Neural-network predictions for materials that may not exist (not first-principles results).

Calculations on Mo-Ir-Pt glass (36 at.% Ir and 13 at.% Pt, balance Mo) with ML-r²SCAN (remark: a learned potential made the glass) yield a formation energy per atom of 0.0 eV atom⁻¹.